amorphous Al47La41Ti12 oxide by ML-r2SCAN+rVV10 (remark: a learned potential made the glass) => per-atom formation energy -3.49 eV atom⁻¹
rhombohedral Bi (bismuth) [R-3m], Ta as a dilute alloying solute by ML-r2SCAN+rVV10 => solution energy relative to the elemental solute 3.18 eV
orthorhombic KRbTe [Pnma], K-site vacancy (V_{K}), growth conditions giving the lowest defect formation energy by ML-r2SCAN+rVV10 with HSE06 band edges (remark: further charges may be stable) => formation energy (EF = Eg/2) 0.32 eV
monoclinic N₆Na₃ScU₂ [C2/m] by ML-DFT-r2SCAN => r2SCAN electronic dielectric constant 6.93
orthorhombic ZnSiN₂ (zinc silicon nitride) [Pna2₁], C substitutional on N (C_{N}) by ML-DFT-HSE06 (remark: further charges may be stable) => E(1-/0) - E_VBM 1.66 eV
amorphous titanium silicon oxynitride (Si/(Ti+Si) = 0.26, N/(N+O) = 0.6) by ML-r2SCAN+rVV10 (remark: a learned potential made the glass) => per-atom formation energy -2.09 eV atom⁻¹
amorphous silicon aluminum barium oxynitride (Al/(Si+Al+Ba) = 0.3, Ba/(Si+Al+Ba) = 0.1, N/(N+O) = 0.13) by ML-r2SCAN with HSE06's shift (remark: a learned potential made the glass; this method failed a lab check) => predicted Tauc gap 5.85 eV
tetragonal BrC₂Ge₂O₂Sc₇Sr₂V₃ [P4mm] by ML-DFT-r2SCAN => formation enthalpy -1.28 eV atom⁻¹
a-P₀.₇₂Si₀.₂₄Li₀.₀₄O₂.₃ by ML-r2SCAN+rVV10 (remark: a learned potential made the glass) => per-atom formation energy -2.41 eV atom⁻¹
rhombohedral MnRh₃Zn₃ [R-3m] by ML-DFT-r2SCAN => formation enthalpy -0.43 eV atom⁻¹
tetragonal CoF₆MgZn [P4₂nm] by ML-r2SCAN+U and HSE06 => clamped-ion dielectric permittivity ε(∞) 2.20
a-Al₂O₃ with a Tc₃Ta metal gate by ML-DFT-r2SCAN (remark: a learned potential made the glass) => W_sep (unrelaxed) 2.38 J m-2